ML-r²SCAN+rVV10 predicts that monolayer WS2 on ZrTe2 has a rigid work of separation of 0.27 J/m2.
ML-r²SCAN+rVV10 gives monolayer α-In2Se3 (tetrahedral In down) on NiTe2 a rigid work of separation of 0.27 J/m2.
ML-r²SCAN+rVV10 predicts that monolayer PtTe₂ supported on HfN(100) has a rigid work of separation of 1.59 J/m2.
ML-r²SCAN+rVV10 gives monolayer SnO supported on W(110) a rigid work of separation of 1.87 J/m2.
ML-r²SCAN+rVV10 gives monolayer WSi₂N₄ supported on ZrSiSe a rigid work of separation of 0.31 J/m2.
ML-r²SCAN+rVV10 predicts that monolayer WSSe (Se side down) supported on Rh(111) has a rigid work of separation of 1.23 J/m2.
ML-r²SCAN+rVV10 gives monolayer BiOCl supported on Pt(100) a rigid work of separation of 0.65 J/m2.
ML-r²SCAN+rVV10 predicts that monolayer phosphorene on Ru(10-11) has a rigid work of separation of 4.95 J/m2.
ML-r²SCAN+rVV10 predicts that monolayer WSSe (S side down) supported on Pd(100) has a rigid work of separation of 1.50 J/m2.
ML-r²SCAN+rVV10 predicts that monolayer SnO supported on AuAl₂(111) has a rigid work of separation of 0.81 J/m2.
ML-r²SCAN+rVV10 gives monolayer MoSi₂N₄ supported on Mo(100) a rigid work of separation of 1.06 J/m2.
ML-r²SCAN+rVV10 gives monolayer GaTe supported on TiSe₂ a rigid work of separation of 0.25 J/m2.
ML-r²SCAN+rVV10 predicts that monolayer MoTe2 on Zr(10-10) has a rigid work of separation of 1.80 J/m2.
ML-r²SCAN+rVV10 gives monolayer PtTe2 on Rh(110) a rigid work of separation of 2.33 J/m2.
ML-r²SCAN+rVV10 gives monolayer BiOBr supported on PtTe₂ a rigid work of separation of 0.22 J/m2.
ML-r²SCAN+rVV10 gives monolayer MoS2 on Ta(100) a rigid work of separation of 3.34 J/m2.
ML-r²SCAN+rVV10 predicts that monolayer α-In₂Se₃ (tetrahedral In down) supported on TiS₂ has a rigid work of separation of 0.24 J/m2.
ML-r²SCAN+rVV10 predicts that monolayer WSe₂ supported on NbS₂ has a rigid work of separation of 0.36 J/m2.
ML-r²SCAN+rVV10 gives monolayer GeS on NbSe2 a rigid work of separation of 0.34 J/m2.
ML-r²SCAN+rVV10 gives monolayer PtS₂ supported on Al(100) a rigid work of separation of 0.82 J/m2.
ML-r²SCAN+rVV10 gives monolayer PtSe₂ supported on NiSi₂(110) a rigid work of separation of 0.50 J/m2.
ML-r²SCAN+rVV10 predicts that monolayer BiOBr on Nb(100) has a rigid work of separation of 0.91 J/m2.
ML-r²SCAN+rVV10 predicts that monolayer WS2 on Sb(0001) has a rigid work of separation of 0.25 J/m2.
ML-r²SCAN+rVV10 gives monolayer WS₂ supported on Cu(110) a rigid work of separation of 0.97 J/m2.